{"formula": "Y₄CAs", "sg": "C2/c", "xc": "ML-r2SCAN+rVV10", "Debye characteristic temperature [K]": 311}
{"formula": "Sr₃Rh₃TaHf₂O₁₄", "sg": "P321", "xc": "ML-DFT-r2SCAN", "Debye characteristic temperature [K]": 361}
{"formula": "La₂Mg₄ScSn", "sg": "Amm2", "xc": "ML-DFT-r2SCAN", "Debye characteristic temperature [K]": 267}
{"formula": "Ho4AsPSe2", "sg": "P2/m", "xc": "ML-DFT-r2SCAN", "Debye characteristic temperature [K]": 305}
{"formula": "HfTiPdAu", "sg": "P4mm", "xc": "ML-DFT-r2SCAN", "Debye characteristic temperature [K]": 298}
{"formula": "Co₃Te₄", "sg": "I4̄3m", "xc": "ML-r2SCAN+rVV10", "Debye characteristic temperature [K]": 260}
{"formula": "LaNiPtSbAs", "sg": "P4/nmm", "xc": "ML-DFT-r2SCAN", "Debye characteristic temperature [K]": 259}
{"formula": "MgZnSi", "sg": "Pnma", "xc": "ML-DFT-r2SCAN", "Debye characteristic temperature [K]": 372}
{"formula": "Ho₂FeGe₂", "sg": "C2/m", "xc": "ML-DFT-r2SCAN", "Debye characteristic temperature [K]": 315}
{"formula": "Mn₃GaCu₂₁B₇O₂₄", "sg": "C2/c", "xc": "ML-r2SCAN+U", "Debye characteristic temperature [K]": 390}
{"formula": "MnRhIrO₆", "sg": "P2₁/m", "xc": "ML-r2SCAN+U", "Debye characteristic temperature [K]": 479}
{"formula": "BaAuAs", "sg": "P6₃/mmc", "xc": "ML-r2SCAN+rVV10", "Debye characteristic temperature [K]": 228}
{"formula": "Cr15Cu5Si4W6Au2", "sg": "Cmmm", "xc": "ML-DFT-r2SCAN", "Debye characteristic temperature [K]": 435}
{"formula": "Zn₅InAl₃", "sg": "Cmcm", "xc": "ML-DFT-r2SCAN", "Debye characteristic temperature [K]": 270}
{"formula": "Ca₃Mg₂RuIr₂Zn", "sg": "Amm2", "xc": "ML-DFT-r2SCAN", "Debye characteristic temperature [K]": 282}
{"formula": "Sr₅Al₅Bi", "sg": "P6̄m2", "xc": "ML-DFT-r2SCAN", "Debye characteristic temperature [K]": 262}
{"formula": "NbFeSn₂O₆", "sg": "C2/c", "xc": "ML-r2SCAN+U", "Debye characteristic temperature [K]": 335}
{"formula": "HfCo₃Pd₁₅Au₂₁", "sg": "C2/m", "xc": "ML-DFT-r2SCAN", "Debye characteristic temperature [K]": 212}
{"formula": "ZnAlTi(PO₄)₃", "sg": "R3c", "xc": "ML-r2SCAN+U", "Debye characteristic temperature [K]": 654}
{"formula": "Mn₂Al₂Ga₃Co", "sg": "R3̄", "xc": "ML-DFT-r2SCAN", "Debye characteristic temperature [K]": 428}
{"formula": "Hf₃Ta₈Rh₂C₄", "sg": "P3̄m1", "xc": "ML-DFT-r2SCAN", "Debye characteristic temperature [K]": 364}
{"formula": "La14RhAl", "sg": "P4/mmm", "xc": "ML-DFT-r2SCAN", "Debye characteristic temperature [K]": 154}
{"formula": "Zn8InGa3Cu2", "sg": "P1", "xc": "ML-DFT-r2SCAN", "Debye characteristic temperature [K]": 256}
{"formula": "PdScGa2", "sg": "P-6", "xc": "ML-DFT-r2SCAN", "Debye characteristic temperature [K]": 366}
{"formula": "Sr₃NbGa₃Ni", "sg": "P4₂/mcm", "xc": "ML-DFT-r2SCAN", "Debye characteristic temperature [K]": 243}
{"formula": "NiRhZn₂", "sg": "P4/mmm", "xc": "ML-DFT-r2SCAN", "Debye characteristic temperature [K]": 406}
{"formula": "Ag₃Ga₇", "sg": "C2/m", "xc": "ML-DFT-r2SCAN", "Debye characteristic temperature [K]": 182}
{"formula": "NdY₃O₆", "sg": "C2/c", "xc": "ML-DFT-r2SCAN", "Debye characteristic temperature [K]": 454}
{"formula": "RbGaUO₂(PO₄)₂", "sg": "P1̄", "xc": "ML-DFT-r2SCAN", "Debye characteristic temperature [K]": 264}
{"formula": "Nb₃SOF₁₁", "sg": "Pca2₁", "xc": "ML-r2SCAN+rVV10", "Debye characteristic temperature [K]": 253}
{"formula": "Rb₂AgMn₃F₁₂", "sg": "P1̄", "xc": "ML-r2SCAN+U", "Debye characteristic temperature [K]": 284}
{"formula": "Na₃Li₃MgB₄O₁₀", "sg": "Pm", "xc": "ML-DFT-r2SCAN", "Debye characteristic temperature [K]": 558}